{"formula": "KRuInH6", "sg": "P312", "case": "Cr dopant on an In site", "xc": "ML-HSE06 hybrid DFT", "remark": "further charges may be stable", "(+/0) donor level above the valence band [eV]": 0.67}
{"formula": "SnO2 (tin dioxide)", "sg": "Pbcn", "case": "Br dopant on an O site", "xc": "ML-r2SCAN with HSE06 band edges", "remark": "further charges may be stable", "(+/0) donor level above the valence band [eV]": 3.11}
{"formula": "SiC", "sg": "F-43m", "case": "N on C's site", "xc": "ML-r2SCAN with HSE06 band edges", "remark": "further charges may be stable", "(+/0) donor level above the valence band [eV]": 2.20}
{"formula": "ErMoO4F", "sg": "P21/c", "case": "Ni on Mo's site", "xc": "ML-HSE06 hybrid DFT", "remark": "further charges may be stable; 4f levels left out", "(+/0) donor level above the valence band [eV]": 1.40}
{"formula": "FeSbSe", "sg": "P21/c", "case": "vacancy on the Se sublattice", "xc": "ML-r2SCAN with HSE06 band edges", "remark": "further charges may be stable", "(+/0) donor level above the valence band [eV]": 0.56}
{"formula": "Sr2AgBiSe4", "sg": "Fmm2", "case": "Ge dopant on a Sr site", "xc": "ML-r2SCAN with HSE06 band edges", "remark": "further charges may be stable", "(+/0) donor level above the valence band [eV]": 0.14}
{"formula": "Cu2Si2SnHgSe7", "sg": "I-42m", "case": "Nb dopant on a Cu site", "xc": "ML-DD-RSH-CAM", "remark": "further charges may be stable", "(+/0) donor level above the valence band [eV]": 1.40}
{"formula": "Ag3NbS4", "sg": "Pmn21", "case": "As dopant on a S site", "xc": "ML-r2SCAN+rVV10 with HSE06 band edges", "remark": "further charges may be stable", "(+/0) donor level above the valence band [eV]": 0.19}
{"formula": "Cu2SiSeS2", "sg": "Imm2", "case": "F dopant on a S site", "xc": "ML-HSE06 hybrid DFT", "remark": "further charges may be stable", "(+/0) donor level above the valence band [eV]": 1.11}
{"formula": "Sr2BN2F", "sg": "Pnma", "case": "Te dopant on a N site", "xc": "ML-HSE06 hybrid DFT", "remark": "further charges may be stable", "(+/0) donor level above the valence band [eV]": 2.50}
{"formula": "K4Sr4Fe6O15", "sg": "P21212", "case": "C dopant on an O site", "xc": "ML-r2SCAN with HSE06 band edges", "remark": "further charges may be stable", "(+/0) donor level above the valence band [eV]": 1.88}
{"formula": "GdScS2Te", "sg": "P21/m", "case": "antisite Gd on the Sc sublattice", "xc": "ML-r2SCAN with HSE06 band edges", "remark": "further charges may be stable", "(+/0) donor level above the valence band [eV]": 0.01}
{"formula": "Mg4ZnS5", "sg": "R3m", "case": "S on Mg's site", "xc": "ML-HSE06 hybrid DFT", "remark": "further charges may be stable", "(+/0) donor level above the valence band [eV]": 1.01}
{"formula": "GaNbO4", "sg": "C2/m", "case": "N on O's site", "xc": "ML-HSE06 hybrid DFT", "remark": "further charges may be stable", "(+/0) donor level above the valence band [eV]": 1.22}
{"formula": "K3OI", "sg": "Pm-3m", "case": "Fe dopant on a K site", "xc": "ML-r2SCAN+rVV10 with HSE06 band edges", "remark": "further charges may be stable", "(+/0) donor level above the valence band [eV]": 1.65}
{"formula": "LiMgB13C", "sg": "Ima2", "case": "La dopant on a B site", "xc": "ML-HSE06 hybrid DFT", "remark": "further charges may be stable", "(+/0) donor level above the valence band [eV]": 1.04}
{"formula": "Mg4P6N12S", "sg": "I-43m", "case": "Al on Mg's site", "xc": "ML-HSE06 hybrid DFT", "remark": "further charges may be stable", "(+/0) donor level above the valence band [eV]": 5.59}
{"formula": "Li3TbAs2", "sg": "I4/mmm", "case": "vacancy on the As sublattice", "xc": "ML-HSE06 hybrid DFT", "remark": "further charges may be stable; 4f levels left out", "(+/0) donor level above the valence band [eV]": 0.40}
{"formula": "CuAlO2 (copper aluminum oxide)", "sg": "R-3m", "case": "H interstitial", "xc": "ML-DD-RSH-CAM", "remark": "further charges may be stable", "(+/0) donor level above the valence band [eV]": 1.12}
{"formula": "PbTe", "sg": "Fm-3m", "case": "Sb on Pb's site", "xc": "ML-HSE06 hybrid DFT", "remark": "further charges may be stable", "(+/0) donor level above the valence band [eV]": 1.04}
{"formula": "Zn3Sn2P4Te", "sg": "F222", "case": "Si dopant on a P site", "xc": "ML-DD-RSH-CAM", "remark": "further charges may be stable", "(+/0) donor level above the valence band [eV]": 0.01}
{"formula": "LiBiO2", "sg": "P4/nmm", "case": "N dopant on an O site", "xc": "ML-r2SCAN+rVV10 with HSE06 band edges", "remark": "further charges may be stable", "(+/0) donor level above the valence band [eV]": 0.31}
{"formula": "La2Ti3In4O15", "sg": "C2/c", "case": "vacancy on the Ti sublattice", "xc": "ML-HSE06 hybrid DFT", "remark": "further charges may be stable", "(+/0) donor level above the valence band [eV]": 1.39}
{"formula": "Y2WO6 (yttrium oxytungstate)", "sg": "P212121", "case": "I dopant on an O site", "xc": "ML-r2SCAN with HSE06 band edges", "remark": "further charges may be stable", "(+/0) donor level above the valence band [eV]": 3.94}
{"formula": "Ba2HfO4", "sg": "I4/mmm", "case": "Ir on O's site", "xc": "ML-r2SCAN with HSE06 band edges", "remark": "further charges may be stable", "(+/0) donor level above the valence band [eV]": 2.20}
{"formula": "Nb2Pd3Se8", "sg": "Pbam", "case": "Ho dopant on a Pd site", "xc": "ML-r2SCAN with HSE06 band edges", "remark": "further charges may be stable; 4f levels left out", "(+/0) donor level above the valence band [eV]": 0.80}
{"formula": "ZnAl2GeN4", "sg": "I-42m", "case": "Te dopant on a N site", "xc": "ML-r2SCAN with HSE06 band edges", "remark": "further charges may be stable", "(+/0) donor level above the valence band [eV]": 3.88}
{"formula": "TlSmMo2O8", "sg": "P4/nnc", "case": "interstitial O", "xc": "ML-HSE06 hybrid DFT", "remark": "further charges may be stable; 4f levels left out", "(+/0) donor level above the valence band [eV]": 1.05}
{"formula": "GaAs", "sg": "F-43m", "case": "O on As's site", "xc": "ML-r2SCAN with HSE06 band edges", "remark": "further charges may be stable", "(+/0) donor level above the valence band [eV]": 0.72}
{"formula": "BaWTeO5F2", "sg": "P21/c", "case": "Cl dopant on an O site", "xc": "ML-r2SCAN with HSE06 band edges", "remark": "further charges may be stable", "(+/0) donor level above the valence band [eV]": 2.98}
{"formula": "Y2O3 (yttrium oxide)", "sg": "Ia-3", "case": "Zr dopant on an Y site", "xc": "ML-HSE06 hybrid DFT", "remark": "further charges may be stable", "(+/0) donor level above the valence band [eV]": 4.96}